# Surrogate-model predictions for known or invented materials (not simulated directly)

Task: estimate the ML-HSE06+SOC result for InAsP (P content 56.25%)/indium arsenide, (001) orientation, at the in-plane lattice constant of InP (remark: this method failed a lab check).
Answer: band offset VBM(first layer) − VBM(second layer) -0.31 eV